{"formula": "amorphous Si0.53B0.36Al0.11O1.765", "xc": "ML-r2SCAN+rVV10", "remark": "a learned potential made the glass", "Young's modulus [GPa]": 50.3}
{"formula": "P", "sg": "R-3", "case": "Si on P's site", "xc": "ML-HSE06", "remark": "further charges may be stable", "transition level above valence band (0/-1) [eV]": 1.14}
{"formula": "ZnCr2Se4", "sg": "C2/m", "case": "(001) surface", "xc": "ML-r2SCAN", "ionization energy [eV]": 5.40}
{"formula": "monoclinic In5Pt2Al3", "sg": "C2/m", "xc": "ML-r2SCAN", "formation energy [eV/atom]": -0.39}
{"formula": "interface between YRh2 and AlGaN2 (000-1)", "xc": "ML-r2SCAN", "interface energy [J/m²]": 1.12}
{"formula": "HfSiO4 with a CaCd metal gate", "xc": "ML-r2SCAN", "remark": "a learned potential made the glass; this method failed a lab check", "effective work function [eV]": 3.68}
{"formula": "tetragonal PbZr4N3", "sg": "P-4", "case": "(1 0 0) slab", "xc": "ML-r2SCAN", "adsorption energy of Cl by r2SCAN [eV]": -2.81}
{"formula": "Sr2V2O7", "sg": "C2/m", "case": "La on Sr's site", "xc": "ML-r2SCAN with HSE06 band edges", "remark": "further charges may be stable", "transition level above valence band (+1/0) [eV]": 3.91}